# A fitted model's guesses for materials that may not exist (not simulated directly)

At the ML-r2SCAN with HSE06 band edges level, Sc5Si3/Si(001), with Sn segregated at the interface (remark: this method failed a lab check) shows an n-SBH of 0.2 eV. At the ML-r2SCAN meta-GGA level, LiCeSn (P63mc, No. 186) shows a predicted band gap of 0.0 eV. According to ML-r2SCAN meta-GGA, Nd11As12Se11 (Pm) has a bare plasma frequency ωpl of 2.9 eV. At the ML-r2SCAN+rVV10 with HSE06 band edges level, a BaMgF4(010) [Cmc21]/Si(100) [Fd-3m] junction, lattice match 3 shows a valence band discontinuity ΔEv (positive if higher in BaMgF4) of -6.1 eV. At the ML-HSE06 hybrid DFT level, N on O's site in SrGeTeO6 (P312) (remark: further charges may be stable) shows a (0/−) thermodynamic transition level above the valence band edge of 3.1 eV. At the ML-r2SCAN meta-GGA level, Cs2Li3OsO6 (C2/m, No. 12) shows an electron effective mass of 4 m_e. At the ML-r2SCAN+U level, Bi2CaVO6 (P4mm, No. 99) shows an electron effective mass of 0.7 m_e. At the ML-r2SCAN+rVV10 level, LaTe(100) [Fm-3m] on a SrTl(100) [Pm-3m] substrate (remark: this method failed a lab check) shows a work of separation (WoS) of 1.2 J/m². At the ML-DD-RSH-CAM level, interstitial O in BaSrYBiO6 (F-43m) (remark: further charges may be stable) shows a (+/0) thermodynamic transition level above the valence band edge of 1.9 eV. According to ML-r2SCAN meta-GGA, IrSn2/H-terminated diamond(001) has an interfacial energy of 1.1 J/m². At the ML-r2SCAN+rVV10 level, lead aluminum lanthanum oxide glass (Pb0.45Al0.45La0.1O1.275) (remark: a learned potential made the glass) shows a gravimetric density of 6.2 g/cm³. According to ML-HSE06 on a learned potential's paths, lanthanum hopping between interstitial positions in La2Se3 (lanthanum sesquiselenide) (R-3m, No. 166) (ion charge: 3, path: the easiest) has an Em of 1.4 eV. At the ML-r2SCAN meta-GGA level, ZrIrAs (F-43m, No. 216) shows a clamped-ion dielectric permittivity ε(∞) of 17. At the ML-r2SCAN meta-GGA level, the (2 1 0) GdRuB2 surface (Pnma, No. 62) shows a work function Φ of 3.7 eV. At the ML-r2SCAN+rVV10 with HSE06 band edges level, Cu(001) on ThO2(110) shows an n-SBH of 3.0 eV. According to ML-r2SCAN meta-GGA, the (2 0 -1) CrTiVS4 surface (Cm, No. 8) (from the bulk band edges) has an IP of 4.9 eV. At the ML-r2SCAN+rVV10 level, Rb2ScHfO3N (Pmm2, No. 25) (remark: without LO-TO splitting) shows an ω_max(Γ) of 718 cm-1. At the ML-r2SCAN meta-GGA level, the (1 1 1) Ru2LiSi surface (Fm-3m, No. 225) shows a surface energy of 2.1 J/m². At the ML-HSE06+SOC level, In0.6875Al0.3125As0.6875Sb0.3125/In0.1875Al0.8125As0.25Sb0.75 on InP(001) (remark: this method failed a lab check) shows a valence band discontinuity ΔEv (positive if higher in In0.6875Al0.3125As0.6875Sb0.3125) of -0.1 eV. At the ML-r2SCAN meta-GGA level, Hf3Si2C (Cmmm, No. 65) shows a ρ(300 K) of 32 uOhm cm. At the ML-HSE06 hybrid DFT level, La3AlSiS7 (P63) shows a clamped-ion dielectric permittivity ε(∞) of 6.2. At the ML-HSE06 hybrid DFT level, Ba2SbN2 (C2/m, No. 12) shows a predicted band gap of 0.0 eV. At the ML-DFT-LDA level, the (2 1 0) HfTiMnCo surface (P4mm, No. 99) shows a surface energy of 2.8 J/m². At the ML-r2SCAN meta-GGA level, Mo3Cd on amorphous HfO2 (remark: a learned potential made the glass; this method failed a lab check) shows an effective gate work function φm,eff of 3.8 eV.